These calculated values have been blurred a little, so none is exact

Pt migration by the interstitial mechanism in BeO (P63mc) (wurtzite, charge +2) was studied in approximate r²SCAN, where its migration barrier (in all three dimensions) equals 0.78 eV.

Within approximate HSE, an oxygen vacancy (VO) in monoclinic Ga2O3 is found to have a transition level above valence band (+2/0) of 3.21 eV.

Silver substituting for zinc complexed with sodium substituting for zinc (AgZn–NaZn) in sphalerite (ZnS) was studied in approximate HSE, where its binding energy (positive if they attract) (Fermi level at the conduction band's bottom) equals -0.39 eV.

Within approximate HSE, carbon substituting for aluminum complexed with gallium substituting for aluminum (CAl–GaAl) in α-Al2O3 is found to have a transition level above valence band (+3/+2) of 0.53 eV.

Scandium substituting for hafnium complexed with an oxygen vacancy (ScHf–VO) in monoclinic HfO2 (P2_1/c, No. 14) was studied in approximate HSE, where its binding energy (positive if they attract) (Sc_Hf(-1) + v_O(-1) → Sc_Hf–v_O(-2)) equals -0.34 eV.

Within approximate HSE, arsenic substituting for nitrogen complexed with carbon substituting for gallium (AsN–CGa) in GaN (gallium nitride) (remark: As_N–C_Ga(+1) can rearrange into a lower defect; As_N–C_Ga can rearrange into a lower defect) is found to have a binding energy (positive if they attract) (As_N(0) + C_Ga(+1) → As_N–C_Ga(+1)) of 1.56 eV.

Within approximate HSE, boron substituting for silicon complexed with nitrogen substituting for carbon (BSi–NC) in 4H-SiC (P6_3mc, No. 186) is found to have a binding energy (positive if they attract) (B_Si(-1) + N_C(+1) → B_Si–N_C(0)) of 1.07 eV.

Within approximate r²SCAN, migration of the C(O)–V(O) pair in SiO2 (P3_221, No. 154) (α-quartz, 2- charge state) (remark: The r2SCAN search in the smaller supercell gave a path whose top lies 0.4 eV above this path's highest saddle in that same cell; In r2SCAN a form with the empty site further from the guest, or the host further rearranged, lies up to 0.8 eV below the lowest compact form; The r2SCAN search in 72 sites also met a path whose top is at only about 4.2 eV; The lowest form's or the saddle's largest moves, in the smaller cell and then in HSE06, add up to over 0.8 Å, so HSE06's value is less sure) is found to have a migration barrier (along [0 0 1]) of 4.83 eV.